Properties predicted by machine learning for real and hypothetical materials

monoclinic TcH25C17Se4N5O3 (C2) was studied in ML-r2SCAN+rVV10, where its electron band mass equals 19.2 mₑ.
MoB2(01−12) (rhombohedral MoB2 type) with a Ni(111) overlayer was studied in ML-r2SCAN+rVV10 (remark: this method failed a lab check), where its work of separation equals 3.97 J m⁻².
Within ML-r2SCAN on a learned potential's paths, rhodium vacancy diffusion in tetragonal intermetallic La5RhZn4 (P4/mmm) (path: the easiest) is found to have a migration energy of 1.31 eV.
Within ML-r2SCAN+rVV10, a palmierite-type Ba3V2O8(0001)/tetragonal Zr3GeO8(001) stack (remark: this method failed a lab check) is found to have a work of separation of 0.72 J m⁻².
triclinic C12H9AgN4O3 (P-1) was studied in ML-r2SCAN+rVV10, where its electron band mass equals 5.7 mₑ.
Within ML-r2SCAN, the (111) surface of full-Heusler Mn2TiAl is found to have a work function of 3.63 eV.
Within ML-r2SCAN, monoclinic Li25Hf12CN23 (Cm) is found to have a bulk modulus K of 146 GPa.
monoclinic potassium cerium yttrium sulfide K3Ce2YS6 (C2/m) was studied in ML-r2SCAN+rVV10, where its m_h equals 48 mₑ.